Estimated by a model fitted to DFT

Task: estimate the surrogate r²SCAN+rVV10 result for TbNiSb(100) deposited on Ca4Al6O13(100).
Answer: interfacial work of separation 1.4 J/m^2

Task: estimate the surrogate r²SCAN+rVV10 result for P63/mmc Ru(10-10) on Fm-3m Au(100).
Answer: interfacial work of separation 3.4 J/m^2

Task: estimate the surrogate r²SCAN+rVV10 result for PtCoO2(01-12) deposited on Cs(110).
Answer: interfacial work of separation 1.1 J/m^2

Task: estimate the surrogate r²SCAN+rVV10 result for PrN(100) deposited on ZnSiN2(010).
Answer: interfacial work of separation 2.5 J/m^2